Estimated by a model fitted to DFT

At the estimated r2SCAN+rVV10 level, Pbca PdSe2(001) on R-3m LaCuO2(01-12) shows a work of separation W_sep of 0.59 J/m².

According to estimated r2SCAN+rVV10, C2/m Hf2Te(001) on Pm-3m NbRh3(100) has a work of separation W_sep of 2.69 J/m².

At the estimated r2SCAN+rVV10 level, Pm-3m CuAu3(110) on Fm-3m CaF2(110) (remark: this method failed a lab check: work of separation) shows a work of separation W_sep of 0.73 J/m².

At the estimated r2SCAN+rVV10 level, a P2₁2₁2₁ BaSiO₃ (001)/R3̄m NaRhO₂ (0001) stack shows a work of separation W_sep of 1.01 J/m².

According to estimated r2SCAN+rVV10, Pm-3n Nb3Pt(111) on Fm-3m BaF2(111) (remark: this method failed a lab check: work of separation) has a work of separation W_sep of 1.47 J/m².

According to estimated r2SCAN+rVV10, the Zn (0001)/YF₃ (001) interface (remark: this method failed a lab check: a work of adhesion's change between two substrates) has a work of separation W_sep of 0.42 J/m².

At the estimated r2SCAN+rVV10 level, a R32 Ni₃Se₂ (011̄2)/Pnma Ni₂Si (101) stack shows a work of separation W_sep of 1.92 J/m².

At the estimated r2SCAN+rVV10 level, a P6/mmm LaZn₅ (0001)/R3̄m RbLuSe₂ (101̄4) stack (remark: this method failed a lab check: work of separation) shows a work of separation W_sep of 0.85 J/m².

At the estimated r2SCAN+rVV10 level, a P6₃/mmc Re (0001)/I4/mcm Hf₂Ge (112) stack shows a work of separation W_sep of 4.08 J/m².

At the estimated r2SCAN+rVV10 level, a Pm3̄n V₃Si (110)/Pm3̄m ScRh₃ (111) stack shows a work of separation W_sep of 4.94 J/m².

At the estimated r2SCAN+rVV10 level, a Fddd TiGe₂ (111)/R3̄m Ba₃Nb₂O₈ (011̄2) stack (remark: this method failed a lab check: work of separation) shows a work of separation W_sep of 0.72 J/m².

At the estimated r2SCAN+rVV10 level, Pm-3m SrMg(100) on F-43m NbRuSb(110) (remark: this method failed a lab check: work of separation) shows a work of separation W_sep of 2.37 J/m².

At the estimated r2SCAN+rVV10 level, a R3̄m RbLaO₂ (0001)/Fm3̄m Rb₂SnCl₆ (111) stack shows a work of separation W_sep of 0.34 J/m².

At the estimated r2SCAN+rVV10 level, a P4₂/mnm IrO₂ (110)/Fm3̄m YSb (100) stack shows a work of separation W_sep of 2.48 J/m².

At the estimated r2SCAN+rVV10 level, a P6₃/mmc RhTe (101̄1)/P6₃/mmc WSe₂ (0001) stack (remark: this method failed a lab check: work of separation) shows a work of separation W_sep of 0.65 J/m².

At the estimated r2SCAN+rVV10 level, an Im3̄m Mo (110)/I4₁/amd Sn (110) stack shows a work of separation W_sep of 2.99 J/m².

According to estimated r2SCAN+rVV10, a Pnma Sr₃SiO (010)/P6₃mc CdS (112̄0) stack has a work of separation W_sep of 1.24 J/m².

According to estimated r2SCAN+rVV10, F-43m GaAs(110) on P2/c ZnWO4(110) has a work of separation W_sep of 0.71 J/m².

According to estimated r2SCAN+rVV10, a Fm3̄m ZrB₁₂ (100)/C2/m TaSb₂ (101̄) stack has a work of separation W_sep of 1.45 J/m².

At the estimated r2SCAN+rVV10 level, a P6̄m2 WC (112̄0)/P4̄2₁c Pd₄Se (100) stack shows a work of separation W_sep of 4.55 J/m².

According to estimated r2SCAN+rVV10, an I4₁/amd Mo₂N (001)/Pnma LaAsTe (101) stack (remark: this method failed a lab check: work of separation) has a work of separation W_sep of 1.46 J/m².

At the estimated r2SCAN+rVV10 level, I4/mmm ZrAl3(001) on I-42d CdSnP2(100) (remark: this method failed a lab check: work of separation) shows a work of separation W_sep of 1.75 J/m².

At the estimated r2SCAN+rVV10 level, Cmcm ScSi(111) on Pm-3n Cr3Si(100) shows a work of separation W_sep of 3.49 J/m².

According to estimated r2SCAN+rVV10, a Cmcm NiB (010)/P6/mmm YSi₂ (112̄0) stack has a work of separation W_sep of 2.03 J/m².